Estimates, from a fitted model

For each compound: ML-estimated room-temperature thermal conductivity [W/(m K)]; ML-estimated average atomic volume [Å³/atom]
Ta4Ge3: 8.1 16.49
Gd2Ni12P7: 4.85 12.74
CsLaSe2 (I-42d, No. 122): 1.41 35.9
K2TiMoS5: 1.26 23.8
SeIrSb: 8.2 19.56
Gd3TaO7: 1.22 13.66
BaAs2O6: 4.90 13.83
Cu0.25Zn0.75CO3: 3.09 10.11